Properties predicted by machine learning for possibly hypothetical materials (not simulated directly).

According to an ML model of a dielectric-dependent hybrid with spin–orbit coupling, the junction between β-Ga₀.₅Al₁.₅O₃ and β-In₀.₂₅Al₀.₇₅GaO₃, (001) orientation, at the in-plane lattice constant of β-Ga₂O₃ (remark: this method failed a lab check) has a conduction band lineup (β-Al₀.₇₅In₀.₂₅GaO₃ measured from β-Al₁.₅Ga₀.₅O₃) of -0.83 eV.
According to an ML model of a dielectric-dependent hybrid with spin–orbit coupling, the junction between strontium titanate and silver tantalate, (001) orientation, at the in-plane lattice constant of AgNbO₃ (remark: this method failed a lab check) has a conduction band lineup (AgTaO₃ measured from SrTiO₃) of 0.13 eV.
At the ML model of a dielectric-dependent hybrid with spin–orbit coupling level, the junction between La₀.₅Bi₀.₅Al₀.₇₅In₀.₂₅O₃ and silver antimonate, (001) orientation, at the in-plane lattice constant of SrTiO₃ (remark: this method failed a lab check) shows a conduction band lineup (AgSbO₃ measured from La₀.₅Bi₀.₅Al₀.₇₅In₀.₂₅O₃) of -3.01 eV.
At the ML model of a dielectric-dependent hybrid with spin–orbit coupling level, the junction between Pb₀.₅Sr₀.₅HfO₃ and Ba₀.₅Sr₀.₅Zr₀.₂₅Sn₀.₇₅O₃, (001) orientation, at the in-plane lattice constant of GdScO₃ (remark: this method failed a lab check) shows a conduction band lineup (Ba₀.₅Sr₀.₅Zr₀.₂₅Sn₀.₇₅O₃ measured from Sr₀.₅Pb₀.₅HfO₃) of -0.18 eV.